According to ML-r²SCAN, SrZnAs14 in Pnma, orthorhombic has an energy separation to the next conduction band of 0.0 eV.
According to ML-r2SCAN+rVV10 shifted to the HSE06 gap, Bi4Te3Se3 in Cm has an optical absorption edge at 10 μm⁻¹ (direct transitions only) of 1.5 eV.
According to ML-r2SCAN+rVV10, a neutral vacancy on the S sublattice (V_{S}) in Ca4LaAsS4 in P42/m, tetragonal has a ΔM_tot per vacancy of 0.01 μ_B.
According to ML-r²SCAN, Sm3NiC in Pm-3m, cubic has a B/G of 2.0.
According to ML-r2SCAN+U, AgNiIrFeO4 in P2/c, monoclinic has a min(E_non-FM) − E_FM of -60 meV per magnetic atom.
According to ML-r2SCAN+rVV10, FeOBr in P4/nmm, tetragonal (T = 300 K) has a percentage of κ_lat carried by phonon coherences of 2.
According to ML-r2SCAN+rVV10 shifted to the HSE06 gap, C16H15ClO3 in P-1, triclinic has an Abbe no. of 19.
According to ML-r²SCAN, Ti2Ni3Sn2 in R3m, rhombohedral has a Fermi-level density of states of 0.55 per eV per atom.